Predictions of a model fitted to DFT for known or invented materials

With ML-r²SCAN+D3, we obtain for amorphous As26Si14Ge10Te36S14 (remark: a learned potential made the glass) an energy of formation (E_form) of -0.04 eV/atom.

With ML-DFT-r2SCAN, we obtain for amorphous 70.1SiO2-29.9La2O3 (mol%) (remark: a learned potential made the glass) an energy of formation (E_form) of -3.34 eV/atom.

Calculations on amorphous Ge24Ga14S62 with ML-r²SCAN+D3 (remark: a learned potential made the glass) yield an energy of formation (E_form) of -0.42 eV/atom.

Calculations on amorphous As95Sc5 oxide with ML-DFT-r2SCAN (remark: a learned potential made the glass) yield an energy of formation (E_form) of -1.86 eV/atom.

Calculations on amorphous 67.1SiO2-13Al2O3-11.2La2O3-8.7SrO (mol%) with ML-DFT-r2SCAN (remark: a learned potential made the glass) yield an energy of formation (E_form) of -3.16 eV/atom.

Calculations on amorphous S23Ga13Se64 with ML-r²SCAN+D3 (remark: a learned potential made the glass) yield an energy of formation (E_form) of -0.12 eV/atom.

Calculations on amorphous 63SrO-37SiO2 (mol%) with ML-DFT-r2SCAN (remark: a learned potential made the glass) yield an energy of formation (E_form) of -3.17 eV/atom.

With ML-DFT-r2SCAN, we obtain for amorphous 37.4Al2O3-25.2Ta2O5-37.4SiO2 (mol%) (remark: a learned potential made the glass) an energy of formation (E_form) of -3.00 eV/atom.

With ML-DFT-r2SCAN, we obtain for amorphous Si59Ti22Y19 oxynitride with 15% N (remark: a learned potential made the glass) an energy of formation (E_form) of -2.82 eV/atom.

Calculations on amorphous As41Ga10Se49 with ML-r²SCAN+D3 (remark: a learned potential made the glass) yield an energy of formation (E_form) of -0.13 eV/atom.

With ML-DFT-r2SCAN, we obtain for amorphous Si51Mg27Y22 oxide (remark: a learned potential made the glass) an energy of formation (E_form) of -3.14 eV/atom.

With ML-DFT-r2SCAN, we obtain for amorphous Sc0.73Si0.27O1.424N0.141 (remark: a learned potential made the glass) an energy of formation (E_form) of -3.24 eV/atom.

Calculations on amorphous Si47Al38La15 oxynitride with 36% N with ML-DFT-r2SCAN (remark: a learned potential made the glass) yield an energy of formation (E_form) of -2.41 eV/atom.

With ML-DFT-r2SCAN, we obtain for amorphous Si62Ta38 oxynitride with 16% N (remark: a learned potential made the glass) an energy of formation (E_form) of -2.56 eV/atom.

Calculations on amorphous 79.5SiO2-17.5Al2O3-3Y2O3 (mol%) with ML-DFT-r2SCAN (remark: a learned potential made the glass) yield an energy of formation (E_form) of -3.00 eV/atom.

Calculations on amorphous Si0.44Ti0.23Al0.19La0.14O1.312N0.349 with ML-DFT-r2SCAN (remark: a learned potential made the glass) yield an energy of formation (E_form) of -2.70 eV/atom.

With ML-DFT-r2SCAN, we obtain for amorphous 94.2SiO2-5.8Ta2O5 (mol%) (remark: a learned potential made the glass) an energy of formation (E_form) of -2.92 eV/atom.

Calculations on amorphous Si42Ge15S43 with ML-r²SCAN+D3 (remark: a learned potential made the glass) yield an energy of formation (E_form) of -0.30 eV/atom.

Calculations on amorphous Ge44Si12Se44 with ML-r²SCAN+D3 (remark: a learned potential made the glass) yield an energy of formation (E_form) of -0.10 eV/atom.

Calculations on amorphous Sb9Si4Se70As17 with ML-r²SCAN+D3 (remark: a learned potential made the glass) yield an energy of formation (E_form) of -0.06 eV/atom.

With ML-DFT-r2SCAN, we obtain for amorphous 26.6Al2O3-40.5SiO2-17.7TiO2-15.2MgO (mol%) (remark: a learned potential made the glass) an energy of formation (E_form) of -3.04 eV/atom.

Calculations on amorphous Ge34Si15Te28Se23 with ML-r²SCAN+D3 (remark: a learned potential made the glass) yield an energy of formation (E_form) of -0.03 eV/atom.

With ML-DFT-r2SCAN, we obtain for amorphous 91Ga2O3-9Sc2O3 (mol%) (remark: a learned potential made the glass) an energy of formation (E_form) of -2.35 eV/atom.

With ML-r²SCAN+D3, we obtain for amorphous Sb12Ge16Si5Se67 (remark: a learned potential made the glass) an energy of formation (E_form) of -0.20 eV/atom.